Machine-learning estimates

At the ML-DFT (r2SCAN) level, Ca2Pd2Pt4P (I4/mmm) shows a Drude plasma frequency of 3.85 eV.